formula  symmetry  theory  result
Zr$_{2}$TaRu$_{3}$  Cmmm  ML-r2SCAN, from the Fermi surface  mean plasma frequency 4.53 eV
Ta$_{2}$Ni$_{2}$Pt  I4/mmm  ML-r2SCAN, from the Fermi surface  mean plasma frequency 4.60 eV
YPt2Al2  I4/mmm  ML-DFT (r2SCAN)  unscreened plasma frequency 5.77 eV
HfCoCu  Cmcm  ML-DFT (r2SCAN)  unscreened plasma frequency 3.78 eV
Pd$_{12}$CuAg$_{3}$  P4/mmm  ML-DFT (r2SCAN)  unscreened plasma frequency 5.58 eV
Ca$_{4}$CuLa  C2/c  ML-DFT (r2SCAN)  unscreened plasma frequency 1.95 eV
Sr$_{2}$AgIn$_{7}$  P$\bar{4}$m2  ML-DFT (r2SCAN)  unscreened plasma frequency 4.20 eV
CoNi2RhIr  P21/m  ML-DFT (r2SCAN)  unscreened plasma frequency 3.94 eV
Sc4Ag15Au3Se11  P-1  ML-DFT (r2SCAN)  plasma energy ħω_p (r2SCAN) 1.21 eV
Sr$_{2}$Pd$_{2}$Ga$_{3}$  C2/m  ML-DFT (r2SCAN)  unscreened plasma frequency 4.02 eV
Ti$_{4}$Co$_{6}$Ni$_{12}$Ge$_{5}$As  P4/mmm  ML-DFT (r2SCAN)  unscreened plasma frequency 2.21 eV
Ni$_{15}$PdGe$_{4}$  P4/mmm  ML-DFT (r2SCAN)  unscreened plasma frequency 2.29 eV
Sc$_{5}$HfSn$_{6}$  Immm  ML-DFT (r2SCAN)  unscreened plasma frequency 3.55 eV
YSc$_{3}$Rh$_{2}$  C2/m  ML-DFT (r2SCAN)  unscreened plasma frequency 2.30 eV
Pd$_{5}$Hf  C2/m  ML-DFT (r2SCAN)  unscreened plasma frequency 4.36 eV
MgPd$_{2}$Tl  P4/mmm  ML-DFT (r2SCAN)  unscreened plasma frequency 6.74 eV
ScZrPtGa  Amm2  ML-DFT (r2SCAN)  unscreened plasma frequency 3.55 eV
NiIrB  Fdd2  ML-r2SCAN, from the Fermi surface  mean plasma frequency 2.80 eV
ScPdIn$_{2}$  Cmcm  ML-DFT (r2SCAN)  unscreened plasma frequency 3.81 eV
LaPd8S2  C2/m  ML-DFT (r2SCAN)  unscreened plasma frequency 2.82 eV
Zr$_{3}$Ti$_{4}$Al$_{13}$  P4/mmm  ML-r2SCAN, from the Fermi surface  mean plasma frequency 3.09 eV
LiTaO2  R-3m  ML-DFT (r2SCAN)  unscreened plasma frequency 3.63 eV
Zr$_{3}$Sc$_{12}$In$_{7}$Ru$_{2}$  Fm$\bar{3}$m  ML-DFT (r2SCAN)  unscreened plasma frequency 1.50 eV
W8Mo2Fe  C2/m  ML-DFT (r2SCAN)  unscreened plasma frequency 4.19 eV
N$_{2}$RhRuSb$_{4}$  Amm2  ML-DFT (r2SCAN)  unscreened plasma frequency 2.96 eV
DyPdCuSi$_{2}$  I$\bar{4}$m2  ML-DFT (r2SCAN)  unscreened plasma frequency 5.63 eV
ScNiIn$_{5}$  P4/mmm  ML-DFT (r2SCAN)  unscreened plasma frequency 5.13 eV
YNbCo  Pnma  ML-DFT (r2SCAN)  unscreened plasma frequency 2.56 eV
PdAuAs  P$\bar{6}$m2  ML-DFT (r2SCAN)  unscreened plasma frequency 6.29 eV
HfFeAl$_{4}$  Pmma  ML-DFT (r2SCAN)  unscreened plasma frequency 2.20 eV
Ni$_{3}$Cu$_{3}$Zn$_{2}$  P$\bar{6}$2m  ML-DFT (r2SCAN)  unscreened plasma frequency 5.21 eV
Ba2SrAg3Sn6  Cmmm  ML-r2SCAN, from the Fermi surface  mean plasma frequency 3.45 eV